formula  space group  functional  hole mass (along c) [m_e]
Fr2SrPu3O12  R-3m  ML-DFT (r2SCAN)  10.1